Calculated results with some random noise added

approximate HSE06 run on zinc-blende GaAs [F-43m], Se on As's site next to Te on As's site finished: association energy for E_F = E_v + E_g/2 (energy cost of separating the pair) = -0.41 eV
approximate HSE06 run on monoclinic HfO2 [P2_1/c], complex formed by substitutional Nb on the Hf site and a H interstitial defect finished: association energy for Fermi level at the host's own trapped hole's level (energy cost of separating the pair) = 0.11 eV
approximate HSE06 run on hexagonal La2O3, complex formed by substitutional Hf on the La site and substitutional Y on the La site (remark: a level of Hf_La(0) may be missing) finished: association energy for neutral defects (energy cost of separating the pair) = -0.09 eV
approximate HSE06 run on 3C-SiC [F-43m], complex formed by substitutional B on the C site and substitutional N on the C site finished: association energy for p-type limit, E_F = E_v (energy cost of separating the pair) = 0.07 eV
approximate HSE06 run on HfSiO4 [I41/amd], P on Si's site next to interstitial H finished: association energy for (P_Si-H_i)^2+ from P_Si^+ + H_i^+ (energy cost of separating the pair) = -0.28 eV
approximate HSE06 run on wurtzite GaN [P63mc], P on N's site next to interstitial H finished: association energy for (P_N-H_i)^+ from P_N^0 + H_i^+ (energy cost of separating the pair) = 0.13 eV
approximate HSE06 run on ordered Hf0.5Zr0.5O2 [Pc], complex formed by substitutional Sc on the Hf site and substitutional Ti on the Hf site, alloy with ordered site occupancy finished: association energy for (Sc_Hf-Ti_Hf)^3- from Sc_Hf^- + Ti_Hf^2- (energy cost of separating the pair) = -0.61 eV
approximate HSE06 run on beta-Si3N4 [P6_3/m], complex formed by substitutional B on the Si site and substitutional P on the Si site finished: association energy for neutral defects (energy cost of separating the pair) = 4.41 eV